# Surrogate-model predictions for materials that may not exist (not calculations)

Calculations on NiHP2O3 (space group P21/c) with ML-r²SCAN yield a mean phonon frequency of 549 cm-1.
Calculations on Ga on the Zn site (GaZn) in S$_{3}$Sr$_{2}$Zn (space group #62) (Δμ at the growth limit of lowest defect ΔH$_{f}$) with ML-r2SCAN with HSE06 band edges (remark: further charges may be stable) yield a formation energy in the +1 charge state with the Fermi level at the valence band maximum of -1.82 eV.
Calculations on In$_{2}$Rh$_{3}$SnY$_{3}$ (space group #38) with ML-r²SCAN yield a wavelength of the reflectance dip of 657 nm.
Calculations on O$_{17}$Sn$_{3}$SrWZn$_{7}$ (space group #15) with ML-r²SCAN yield a dimensionless Fröhlich coupling strength for electrons of 1.88.
Calculations on Cu$_{2}$S$_{4}$SiSr (space group #29) with ML-r²SCAN yield a volume per atom of 20.2 Å3/atom.
With ML-r²SCAN, we obtain for BiMg$_{2}$Y (space group #123) an electronic DOS g(E$_{F}$) of 0.471 per eV per atom.
Calculations on BiMnO$_{5}$Ta$_{2}$ (space group #166) with ML-r²SCAN yield an unscreened Drude ħω_p of 3.71 eV.
Calculations on MgNbVIr3Sb3 (space group Cm) with ML-r²SCAN yield a predicted derivative of the band gap with respect to ln V of 0.17 eV.
With ML-r²SCAN, we obtain for C$_{2}$Co$_{6}$Ge$_{6}$Hf$_{9}$ (space group #115) an ε$_{2}$^inter(1.25 eV) of 25.1.
With ML-PBEsol+U, we obtain for As$_{10}$La$_{9}$Mo$_{3}$O$_{33}$ (space group #4) an α$_{el}$ of 83 Å³ per formula unit.
With ML-r²SCAN, we obtain for Mg$_{2}$Pd$_{2}$Sc (space group #127) a R(450 nm) of 50.1 %.
Calculations on AlAuNZr (space group #194) with ML-r²SCAN yield a vibrational Helmholtz energy A$_{vib}$ at 100 K of 43.8 meV/atom.
Calculations on Co4O (space group Pmmm) with ML-r²SCAN yield an elastic constant C$_{13}$ of 122 GPa.
With ML-r²SCAN, we obtain for CdYAl3O7 (space group P21) a longitudinal e$_{max}$ of 0.81 C/m2.
With ML-r²SCAN, we obtain for OsSiV$_{2}$ (space group #60) a mass per unit volume of 10.3 g/cm3.
With ML-r²SCAN, we obtain for Ca$_{3}$Cu$_{4}$O$_{8}$Y (space group #139) a total magnetic moment per atom of 0.000 μB/atom.